Machine-learning estimates, not calculations

With ML-predicted HSE06, we obtain for a nearest-neighbor pair of a Sb atom occupying a Si site and an Al_C substitution in 3C-SiC (F-43m) a binding energy for Al_C(+1) + Sb_Si(+1) → Al_C–Sb_Si(+2) of 0.02 eV. With ML-HSE06, we obtain for a complex of one C atom in place of a host Hf atom and Ca at a site normally held by Hf at nearest-neighbour separation in monoclinic HfO2 a binding energy (positive if they attract) (C_Hf(-4) + Ca_Hf(-2) → C_Hf–Ca_Hf(-6)) of -1.1 eV. Calculations on a complex of substitutional Mn on the Zr sublattice and Zn in place of one Zr atom in monoclinic ZrO2 (P21/c) with ML-estimated HSE06 yield a binding energy (positive if they attract) (Mn_Zr(0) + Zn_Zr(-2) → Mn_Zr–Zn_Zr(-2)) of 0.26 eV. Calculations on Ca on Hf's site next to interstitial Na in HfZrO4 (Pc) (an ordered alloy) with estimated HSE06 yield a binding energy (positive if they attract) (Ca_Hf(0) + Na_i(+1) → Ca_Hf–Na_i(+1)) of 0.32 eV.